We used a machine-learned model to estimate what the named method would give for every value below; these are not calculations or measurements. Some random noise has been added.

Turning to the Cu_Be substitutional defect directly beside the F-on-O substitution in BeO, the surrogate HSE06 defect binding energy (pair and separate parts all uncharged, positive means bound) amounts to about 6.83 eV.
The surrogate HSE06 number for the neutral-pair binding energy of interstitial W as a nearest neighbour of the P_B substitutional defect in bulk hexagonal BN is 2.1 eV.
At the surrogate HSE06 level, the pair binding energy for the nearest-neighbour configuration of substitutional N on the O site and N at a site normally held by O in rock-salt MgO (remark: all defects neutral) is -0.8 eV.
Surrogate HSE06 puts the binding energy (neutral pair relative to its separate neutral parts, positive if bound) for a single Zn vacancy and the P-on-Se substitution side by side in zinc-blende ZnSe at 0.1 eV.
Surrogate HSE06 | SrTiO3 (I4/mcm) containing a single Zr interstitial and the S_O substitutional defect as nearest neighbours | defect-pair binding energy (all species neutral, positive for attraction) | 0.79 eV
According to surrogate HSE06, the pair binding strength (energy by which the neutral pair lies below its separate neutral constituents) for the Ge_Hf substitutional defect as a nearest neighbour of the Bi-on-Hf substitution in HfSiO4 equals 0.9 eV.
The surrogate HSE06 prediction for the neutral binding energy (referenced to the two isolated neutral defects, positive if pairing is favoured) of a defect pair in BeO with Sc at a site normally held by Be next to S substituting for O is -0.51 eV.
For the binding energy of a pair of adjacent defects in In2O3 (Ia-3) comprising the Cu interstitial and As at a site normally held by O (remark: all defects neutral), surrogate HSE06 yields 1.6 eV.
In this work, the binding energy (separated minus paired, all defects neutral) for the nearest-neighbour configuration of N at an interstitial site and the V_In defect in InGaZnO4 (P2/m) at the surrogate HSE06 level is about 4.2 eV.
We report the surrogate HSE06 binding energy (cost of moving the two defects far apart, all species neutral) for the Zr_i defect next to one C atom in place of a host S atom in ZnS as about 5.5 eV.
The surrogate HSE06 functional places the neutral-pair binding energy for In0.5Ga0.5As, with In and Ga in alternate (001) planes (the real alloy is mostly random) with one Sr atom in place of a host Ga atom sitting right next to substitutional P on the As site at 0.48 eV.
The association energy (energy released on pairing, with all species neutral) obtained with surrogate HSE06 for the 1NN complex of the Co interstitial with Al substituting for Sn in SnO is about 0.77 eV.
The surrogate HSE06 number for the association energy (energy released on pairing, with all species neutral) of Si occupying one Y site and Sb at a site normally held by O on neighbouring sites in Y2O3 (Ia-3) is 4.78 eV.
The entry for a defect pair in zinc-blende InP with the Ni_i defect next to the Ni_i defect records the surrogate HSE06 binding energy (drop in energy from two distant neutral defects to one neutral pair) as 0.9 eV.
